Approximate values from a learned model for possibly hypothetical materials.

ML-r²SCAN run on Ca-Mo-Au compound Ca2MoAu (space group Amm2) finished: interband ε2 (5 eV) = 4.29
ML-r²SCAN run on Ti-Rh-Pt compound Ti4Rh4Pt5 (space group Fddd) finished: interband ε2 (5 eV) = 8.6
ML-r²SCAN run on In5Te (space group Cmmm) finished: interband ε2 (5 eV) = 2.46
ML-r²SCAN run on Al-Ni-Ag compound Al3Ni2Ag (space group P4/mmm) finished: interband ε2 (5 eV) = 7.32
ML-r²SCAN run on Y-Pd-Cu compound Y3Pd2Cu3 (space group P-62m) finished: interband ε2 (5 eV) = 5.91
ML-r²SCAN run on Ca-V-Ga compound CaV2Ga20 (space group Fd-3m) finished: interband ε2 (5 eV) = 6.58
ML-r²SCAN run on Ti4RuCu (space group Cmmm) finished: interband ε2 (5 eV) = 9.9
ML-r²SCAN run on NiIrZn (space group C2/m) finished: interband ε2 (5 eV) = 7.15
ML-r²SCAN run on Pd-Nb-Pt compound PdNbPt4 (space group C2/m) finished: interband ε2 (5 eV) = 7.63
ML-r²SCAN run on vanadium palladium silicide (V4PdSi) (space group P4/mcc) finished: interband ε2 (5 eV) = 8.5
ML-r²SCAN run on V-In-Sc compound VIn2Sc (space group P4/mmm) finished: interband ε2 (5 eV) = 10.2
ML-r²SCAN run on strontium aluminum copper antimonide (SrAlCuSb2) (space group P4/nmm) finished: interband ε2 (5 eV) = 8.14
ML-r²SCAN run on Sc8Fe2Ni2Ag3Sn2 (space group I4/mcm) finished: interband ε2 (5 eV) = 7.37
ML-r²SCAN run on La-Zn-Pt-Sn compound La2ZnPt3Sn4 (space group P-4m2) finished: interband ε2 (5 eV) = 8.18
ML-r²SCAN run on V4MoRu (space group P4/mmm) finished: interband ε2 (5 eV) = 12.6
ML-r²SCAN run on Sr-Y-Ga-Pt compound SrY8GaPt (space group Cmmm) finished: interband ε2 (5 eV) = 5.02
ML-r2SCAN+rVV10 run on Sc4Bi2SbAs (space group P2/m) finished: interband ε2 (5 eV) = 8.18
ML-r²SCAN run on Ca2SiGa6 (space group P-3m1) finished: interband ε2 (5 eV) = 5.50
ML-r²SCAN run on silver iridium copper silicide (Ag2Ir4CuSi3) (space group P-4m2) finished: interband ε2 (5 eV) = 7.28
ML-r²SCAN run on Sc2IrGa (space group P4/mmm) finished: interband ε2 (5 eV) = 13.0
ML-r²SCAN run on HfSc2P2 (space group P63/mmc) finished: interband ε2 (5 eV) = 9.2
ML-r²SCAN run on strontium nickel nitride (Sr2NiN) (space group I-42d) finished: interband ε2 (5 eV) = 2.71
ML-r²SCAN run on Ca-Sn-Ga compound Ca2Sn12Ga5 (space group R-3m) finished: interband ε2 (5 eV) = 3.60
ML-r²SCAN run on KCa12Cd2Pd3Au4 (space group Cm) finished: interband ε2 (5 eV) = 3.42